Surrogate-model predictions

- Ru(0001) [P63/mmc]/Sm2O2S(01-11) [P-3m1] stack: ML-estimated r2SCAN+rVV10 (remark: this method failed a lab check: work of separation) work of separation W_sep 1.63 J/m2
- Im-3m Mo(100) on Fm-3m NbC(100): ML-estimated r2SCAN+rVV10 work of separation W_sep 5.58 J/m2
- La(001)/CaCO3(10−14) (calcite type) interface: ML-estimated r2SCAN+rVV10 (remark: this method failed a lab check: a work of adhesion's change between two substrates) work of separation W_sep 0.61 J/m2
- Mg(0001) [P63/mmc]/TmTl(110) [Pm-3m] stack: ML-estimated r2SCAN+rVV10 work of separation W_sep 1.46 J/m2
- Ti2Se(100) [Pnnm]/NaBr(110) [Fm-3m] stack: ML-estimated r2SCAN+rVV10 (remark: this method failed a lab check: work of separation) work of separation W_sep 0.62 J/m2
- ScPt(110) [Pm-3m]/MgAs4(100) [P41212] stack: ML-estimated r2SCAN+rVV10 (remark: this method failed a lab check: work of separation) work of separation W_sep 1.51 J/m2
- ThRh3(111) [Pm-3m]/InSe(0001) [P63/mmc] stack: ML-estimated r2SCAN+rVV10 (remark: this method failed a lab check: work of separation) work of separation W_sep 1.48 J/m2
- ZrO2(210) [Pca21]/CsS(011) [Immm] stack: ML-estimated r2SCAN+rVV10 work of separation W_sep 1.02 J/m2
- P63/mmc Cd(10-10) on P42/mnm MoO2(100): ML-estimated r2SCAN+rVV10 work of separation W_sep 0.8 J/m2
- Sn(110) [I41/amd]/YNiSb(110) [F-43m] stack: ML-estimated r2SCAN+rVV10 (remark: this method failed a lab check: work of separation) work of separation W_sep 1.59 J/m2
- Zn(0001) [P63/mmc]/WB(001) [I41/amd] stack: ML-estimated r2SCAN+rVV10 work of separation W_sep 2.39 J/m2
- R-3m Ti8C5(01-15) on Immm Li2PdO2(011): ML-estimated r2SCAN+rVV10 (remark: this method failed a lab check: work of separation) work of separation W_sep 2.75 J/m2